Crystal	Method	Remark	Work of separation [J/m²]
C2/c Cu6Sn5(110) on I-42d CaGeN2(001)	ML-r²SCAN+rVV10	this method failed a lab check	1.93
tetragonal Bi₂OS₂ (001) on top of tetragonal CuGaSe₂ (110)	ML-r²SCAN+rVV10	this method failed a lab check	0.41
tetragonal CdZnTe₂ (100) [zincblende (110)] on top of rhombohedral CuAlO₂ (011̄2)	ML-r²SCAN+rVV10	this method failed a lab check	0.45
tetragonal CoGa₃ (001) on top of cubic ErAs (100)	ML-r²SCAN+rVV10	this method failed a lab check	1.62
Pm-3m LaZn(110) on Fm-3m MnS(100)	ML-r²SCAN+rVV10	this method failed a lab check	1.41
orthorhombic SnS (100) on top of orthorhombic MoP₂ (010)	ML-r²SCAN+rVV10	this method failed a lab check	0.51
cubic ScS (100) on top of triclinic CaGe₂O₅ (010)	ML-r²SCAN+rVV10	this method failed a lab check	1.60
Pm-3m TbMg(100) on P-3m1 Ba3MgNb2O9(01-11), fit 3	ML-r²SCAN+rVV10	this method failed a lab check	2.76
cubic TbAs (100) on top of monoclinic Ga₂O₃ (100)	ML-r²SCAN+rVV10	this method failed a lab check	0.75
cubic Mg₂Si (110) on top of cubic BP (110)	ML-r²SCAN+rVV10	this method failed a lab check	1.64
I4/mcm Zr2Si(101) on Fm-3m MgS(100)	ML-r²SCAN+rVV10	this method failed a lab check	1.14
Im-3m Li(100) on R-3m SrSn2As2(0001)	ML-r²SCAN+rVV10	this method failed a lab check	0.88
rhombohedral Al₂O₃ (011̄2) on top of hexagonal TaB₂ (101̄1)	ML-r²SCAN+rVV10	this method failed a lab check	1.44
cubic PbSe (100) on top of orthorhombic YGe₃ (010)	ML-r²SCAN+rVV10	this method failed a lab check	1.61
Pnma GeSe(100) on F-43m VFeSb(110)	ML-r²SCAN+rVV10	this method failed a lab check	1.47
rhombohedral BiI₃ (0001) on top of orthorhombic Sr₂Si (100)	ML-r²SCAN+rVV10	this method failed a lab check	0.89
hexagonal MoP (101̄0) on top of hexagonal BN (0001)	ML-r²SCAN+rVV10	this method failed a lab check	0.35
cubic NdS (100) on top of cubic Ge (100)	ML-r²SCAN+rVV10	this method failed a lab check	1.55
C2/m Ni3Sn4(100) on P63/mmc Cr2AlC(0001), fit 2	ML-r²SCAN+rVV10	this method failed a lab check	3.78
cubic Pt (100) on top of tetragonal MnPd (001), coincidence cell 2	ML-r²SCAN+rVV10	this method failed a lab check	5.05
Fm-3m Li2S(111) on P63/mmc WSe2(0001)	ML-r²SCAN+rVV10	this method failed a lab check	0.29
cubic Pd (111) on top of tetragonal Ba₂CaWO₆ (112)	ML-r²SCAN+rVV10	this method failed a lab check	1.33
cubic NaCl (100) on top of cubic Mo₃Ga (110)	ML-r²SCAN+rVV10	this method failed a lab check	0.84
cubic TbMg (100) on top of hexagonal Tb (101̄1)	ML-r²SCAN+rVV10	this method failed a lab check	2.03